Formula & Method & Remark & Zero-frequency dielectric constant \\
\hline
amorphous silicon magnesium oxynitride (Si0.78Mg0.22O1.362N0.279) & ML-r²SCAN & a learned potential made the glass & 6.0 \\
a-S0.51Ge0.33Sb0.16 & ML-r²SCAN & a learned potential made the glass & 17 \\
amorphous Ba70Na17Sr13 oxide & ML-r²SCAN & a learned potential made the glass & 17 \\
a-In0.37Hf0.24Zn0.22Ga0.17Ox & ML-r²SCAN & a learned potential made the glass & 16 \\
amorphous silicon scandium oxynitride (Si0.85Sc0.15O1.216N0.473) & ML-r²SCAN & a learned potential made the glass & 6.7 \\
a-B0.63Hf0.37Ox & ML-r²SCAN & a learned potential made the glass & 9 \\
a-Hf0.67W0.2Zr0.13Ox & ML-r²SCAN & a learned potential made the glass & 17 \\
a-S0.69Se0.21Ge0.1 & ML-r²SCAN & a learned potential made the glass & 5.4 \\
a-Mg0.49Te0.38Se0.13 & ML-r²SCAN & a learned potential made the glass & 13 \\
a-Ga0.48S0.27Ge0.17P0.08 & ML-r²SCAN & a learned potential made the glass & 17 \\
a-Te0.54Sc0.43As0.03 & ML-r²SCAN & a learned potential made the glass & 21 \\
amorphous Si54Al37B9 oxide & ML-r²SCAN & a learned potential made the glass & 4.9 \\
a-Zr0.64La0.29Si0.07Ox & ML-r²SCAN & a learned potential made the glass & 23 \\
a-Fe0.54Ni0.27H0.11N0.08 (2.433 g/cm3) & ML-r²SCAN & a learned potential made the glass & 14 \\
a-Hf0.81Ca0.19Ox & ML-r²SCAN & a learned potential made the glass & 18 \\
amorphous niobium silicon oxynitride (Nb0.53Si0.47O1.592N0.449) & ML-r²SCAN & a learned potential made the glass & 13 \\